Formula	Space group	System	Method	Remark	Result
HfMg2O4	C2/m, monoclinic	point defect Ni(Hf)	ML-HSE	further charges may be stable	(-/0) level relative to the valence band maximum 1.29 eV
Mn2GeSiP4(121) slab	I-4, tetragonal	-	ML-r2SCAN+rVV10	-	surface energy per unit area 1.12 J/m2
AlGaN2(0001) covered by Mo3Si	-	-	ML-r²SCAN	-	areal energy density of the interface 1.84 J/m2
Li2BaCaP2	P-3m1	-	ML-r2SCAN+rVV10	-	average LTC at 300 K excluding isotope scattering, from r2SCAN Boltzmann transport calculations 2.73 W m⁻¹ K⁻¹
benitoite-type CaKP3O9	-	-	ML-r²SCAN	without LO-TO splitting	highest-frequency Γ mode without LO–TO splitting 1318 1/cm
Si0.21875Ge0.75Sn0.03125/AlSb0.1875As0.8125 interface, (001) orientation, at the in-plane lattice constant of GaAs0.6875Sb0.3125	-	-	ML-HSE06+SOC	this method failed a lab check	valence band discontinuity ΔEv (positive if higher in Si0.21875Ge0.75Sn0.03125) 0.84 eV
Rh3SbS2(100) slab	Cmcm, orthorhombic	-	an ML model of the study of adsorption in HSE06+D4 (starting from r2SCAN+rVV10's structures)	-	ΔE_S* (HSE06+D4) -0.68 eV
MnSrBaTe3	Pnma, orthorhombic	-	ML-r2SCAN+rVV10	-	predicted band gap 1.62 eV
WS2 monolayer channel with an a-Ca0.7Si0.3O1.3 dielectric	-	-	ML-r2SCAN with hybrid band edges	a learned potential made the glass; this method failed a lab check	conduction band discontinuity ΔEc (positive if higher in Ca0.7Si0.3O1.3) 3.19 eV
non-crystalline Si–Mg–O (25.1 at.% Si, 12.4 at.% Mg and 62.5 at.% O)	-	-	ML-r2SCAN with HSE06's shift	a learned potential made the glass; this method failed a lab check	predicted Tauc gap energy ET 6.23 eV
crystalline Ta3AlC4/a-ZrO2 interface, interfacial oxygen 4.5 nm⁻²	-	-	ML-r²SCAN	a learned potential made the glass; this method failed a lab check	effective work function of the metal on the dielectric 3.76 eV
PdSe2 monolayer/Au(111) interface	-	-	ML-r2SCAN+rVV10	-	unrelaxed work of separation W_sep 0.83 J/m2